Surrogate-model predictions

compound	space group	case	method	result
c-boron nitride	-	$\mathrm{C_{B}}$–$\mathrm{Ca_{B}}$	ML-estimated DFT-HSE06	binding energy (positive = bound) for E$_{F}$ = E$_{v}$ + E$_{g}$/2 1.25 eV
monoclinic hafnium oxide	-	$\mathrm{Ag_{Hf}}$–$\mathrm{In_{Hf}}$	estimated DFT-HSE06	binding energy (positive = bound) for $\mathrm{Ag_{Hf}}$ (q = -1) + $\mathrm{In_{Hf}}$ (q = -1) → ($\mathrm{Ag_{Hf}}$-$\mathrm{In_{Hf}}$) (q = -2) 0.2 eV
fluorite ceria	-	$\mathrm{B_{Ce}}$–$\mathrm{F_{O}}$	ML-predicted DFT-HSE06	binding energy (positive = bound) for $\mathrm{B_{Ce}}$ (q = +1) + $\mathrm{F_{O}}$ (q = +1) → ($\mathrm{B_{Ce}}$-$\mathrm{F_{O}}$) (q = +2) 0.42 eV
wurtzite gallium nitride	P6$_{3}$mc	$\mathrm{Sr_{Ga}}$–$\mathrm{V_{N}}$	ML-DFT-HSE06	binding energy (positive = bound) for n-type limit, E$_{F}$ = E$_{c}$ 1.56 eV